Crystal & Functional & Remark & Valence offset (film less substrate) [eV] \\
\hline
Cu$_3$PSe$_4$(010) [Pmn2$_1$]/ZnCl$_2$(110) [Pna2$_1$] heterojunction & ML-r²SCAN+rVV10 with HSE06 band edges & - & 3.08 \\
PrBr$_3$(10$\bar{1}$0) [P6$_3$/m]/La$_4$Ti$_3$O$_{12}$(10$\bar{1}$4) [R$\bar{3}$] heterojunction & ML-r²SCAN+rVV10 with HSE06 band edges & 4f levels left out & 0.15 \\
BaCl$_2$(100) [Pnma]/Cs$_2$PbCl$_6$(110) [Fm$\bar{3}$m] heterojunction & ML-r²SCAN+rVV10 with HSE06 band edges & - & 0.42 \\
InGaN$_2$(010) [Pmc2$_1$] [wurtzite (10-10)]/VFeSb(110) [F$\bar{4}$3m] heterojunction & ML-r²SCAN+rVV10 with HSE06 band edges & - & -0.95 \\